- Ba2(OH)2BrCl (P3m1, trigonal): ML-r2SCAN shifted to the HSE06 gap birefringence at 589 nm 0.0135
- CaAs2O4 (Pnma, orthorhombic): ML-r2SCAN+U shifted to the HSE06 gap birefringence at 589 nm 0.111
- PbTcCl6 (C2/m, monoclinic): ML-r2SCAN+rVV10 shifted to the HSE06 gap birefringence at 589 nm 0.207
- TmZr2F11 (Ibam, orthorhombic): ML-r2SCAN shifted to the HSE06 gap birefringence at 589 nm 0.0187
- NaAg2PuCl6 (R-3, rhombohedral): an ML model of an independent-particle absorption spectrum (r2SCAN+rVV10, shifted to HSE06's gap) birefringence at 589 nm 0.032
- Rb2MgCe3S8 (R3m, rhombohedral): ML-r2SCAN+rVV10 shifted to the HSE06 gap birefringence at 589 nm 0.46
- Na5SbTe2S2Br2 (C2/c, monoclinic): ML-r2SCAN+rVV10 shifted to the HSE06 gap birefringence at 589 nm 0.50
- NiIrF6 (C2/c, monoclinic): ML-r2SCAN+U shifted to the HSE06 gap birefringence at 589 nm 0.171
- Ba2Fe5Si8AsO26 (P-1, triclinic): ML-r2SCAN+U shifted to the HSE06 gap birefringence at 589 nm 0.174
- YLi3S3 (R-3, rhombohedral): ML-r2SCAN shifted to the HSE06 gap birefringence at 589 nm 0.029
- Li8As2O9 (P-1, triclinic): ML-r2SCAN shifted to the HSE06 gap birefringence at 589 nm 0.0123
- GeNClF5 (P21/m, monoclinic): ML-r2SCAN+rVV10 shifted to the HSE06 gap birefringence at 589 nm 0.36
- C16H18Br2N2NiO2S4 (P-1, triclinic): ML-r2SCAN+rVV10 shifted to the HSE06 gap birefringence at 589 nm 0.32
- NiYGa3O7 (Cmm2, orthorhombic): ML-r2SCAN shifted to the HSE06 gap birefringence at 589 nm 0.051
- SrGd2Cr2CoO11 (P21): ML-r2SCAN+U shifted to the HSE06 gap birefringence at 589 nm 0.111
- C5H6Br2S5 (P-1, triclinic): ML-r2SCAN+rVV10 shifted to the HSE06 gap birefringence at 589 nm 0.74